According to ML-r2SCAN, a neutral N vacancy (VN) in RhCr3N (Pm-3m) (in the nitrogen-rich limit) has a defect formation energy of 2.46 eV. According to ML-r²SCAN+rVV10, a neutral S vacancy (VS) in TaS2 (R3m) (in the sulfur-rich limit) has a defect formation energy of 2.89 eV. At the ML-r²SCAN+rVV10 level, a neutral N vacancy (VN) in C4H8N2O3 (P21/c) (in the nitrogen-rich limit) shows a defect formation energy of 2.66 eV. According to ML-r2SCAN, a neutral Ca vacancy (VCa) in ScBiCa2O6 (P21/c) (in the calcium-rich limit) has a defect formation energy of 10.11 eV. At the ML-r²SCAN+rVV10 level, a neutral I vacancy (VI) in AgRbI2Cl (I4/mmm) (in the iodine-rich limit) shows a defect formation energy of 0.75 eV. At the ML-r2SCAN level, a neutral Ge vacancy (VGe) in AgGdGe (P63mc) (in the germanium-rich limit) shows a defect formation energy of 2.76 eV. According to ML-r2SCAN, a neutral Fe vacancy (VFe) in AlFe2Y (R-3m) (in the iron-rich limit) has a defect formation energy of 1.52 eV. At the ML-r2SCAN level, a neutral Al vacancy (VAl) in AlMg8 (C2/m) (in the aluminum-rich limit) shows a defect formation energy of 0.95 eV. According to ML-r2SCAN, a neutral Ca vacancy (VCa) in Fe7Ca6O16 (I-43d) (in the calcium-rich limit) has a defect formation energy of 5.97 eV. At the ML-r²SCAN+rVV10 level, a neutral O vacancy (Vac_O) in C22H24N4VO8 (P-1) (in the oxygen-rich limit) shows a defect formation energy of 3.33 eV. According to ML-r²SCAN+rVV10, a neutral Tl vacancy (VTl) in ZrTl2Te3 (C2/m) (in the thallium-rich limit) has a defect formation energy of 0.47 eV. At the ML-r2SCAN level, a neutral Au vacancy in MgAu2Zn5 (Immm) (Au-rich) shows a defect formation energy of 1.16 eV. At the ML-r2SCAN level, a neutral N vacancy (VN) in ordered In0.125Ga0.875N (F-43m) (in the nitrogen-rich limit) shows a defect formation energy of 2.38 eV. According to ML-r²SCAN+rVV10, a neutral C vacancy (VC) in Nb4C2BiS (P-6m2) (in the carbon-rich limit) has a defect formation energy of 1.73 eV. According to ML-r2SCAN, a neutral Nb vacancy (VNb) in Al3Nb2 (P-3m1) (in the niobium-rich limit) has a defect formation energy of 1.82 eV. According to ML-r2SCAN, a neutral O vacancy in Sr2ScCrO6 (P21/c) (O-rich) has a defect formation energy of 1.72 eV. According to ML-r2SCAN, a neutral Se vacancy (VSe) in RhAsSe (P213) (in the selenium-rich limit) has a defect formation energy of 3.71 eV. At the ML-r2SCAN level, a neutral Cr vacancy (VCr) in CrPaP (Pnma) (in the chromium-rich limit) shows a defect formation energy of 0.85 eV. According to ML-r2SCAN, a neutral Ga vacancy (VGa) in Ga2CuLiSe4 (I-4) (in the gallium-rich limit) has a defect formation energy of 3.28 eV. According to ML-r2SCAN, a neutral O vacancy (VO) in TiBiLiO4 (P21/c) (in the oxygen-rich limit) has a defect formation energy of 4.11 eV. According to ML-r2SCAN, a neutral W vacancy (VW) in Zn7W (P-6m2) (in the tungsten-rich limit) has a defect formation energy of 0.15 eV. According to ML-r²SCAN+rVV10, a neutral O vacancy in Li8NiMn3O12 (P2) (O-rich) has a defect formation energy of 2.65 eV. According to ML-r2SCAN, a neutral P vacancy (VP) in GaP (F-43m) (in the phosphorus-rich limit) has a defect formation energy of 4.21 eV. At the ML-r2SCAN level, a neutral N vacancy (VN) in CsBeO3C3N3 (P21/c) (in the nitrogen-rich limit) shows a defect formation energy of 3.51 eV. According to ML-r2SCAN, a neutral O vacancy (VO) in PaK2SbO6 (Fm-3m) (in the oxygen-rich limit) has a defect formation energy of 4.28 eV. At the ML-r²SCAN+rVV10 level, a neutral Ba vacancy in Ba2ScInS5 (Cmc21) (Ba-rich) shows a defect formation energy of 7.54 eV. According to ML-r²SCAN+U, a neutral O vacancy (VO) in ZnLu2O4 (P2221) (in the oxygen-rich limit) has a defect formation energy of 5.32 eV. At the ML-r2SCAN level, a neutral Fe vacancy in MoFeC2 (P4/nmm) (Fe-rich) shows a defect formation energy of 1.23 eV. According to ML-r2SCAN, a neutral O vacancy in Eu2Cr2O7 (C2/m) (O-rich) has a defect formation energy of 2.94 eV. According to ML-r²SCAN+rVV10, a neutral Rh vacancy in SrRhSn4 (Cmcm) (Rh-rich) has a defect formation energy of 2.10 eV. At the ML-r2SCAN level, a neutral Zr vacancy (VZr) in ZrFTi2 (P4/nmm) (in the zirconium-rich limit) shows a defect formation energy of 2.86 eV. According to ML-r2SCAN, a neutral Sb vacancy (VSb) in ZnSb2O6 (P-31m) (in the antimony-rich limit) has a defect formation energy of 10.94 eV.